Rough figures, taken from calculations and perturbed at random

| formula | case | functional | remark | transition level above valence band (+2/+1) [eV] |
|---|---|---|---|---|
| m-HfO2 | complex of Sc replacing Hf and Lu replacing Hf | approximate HSE06 | the host may rearrange around Lu_Hf–Sc_Hf(+2); the host may rearrange around Lu_Hf–Sc_Hf(+1) | 0.34 |